Surrogate-model predictions for real and hypothetical materials:

Within ML-r2SCAN meta-GGA, Si3Ge2Mo12W8 (Pccm) is found to have a calculated density of 12.7 g cm⁻³.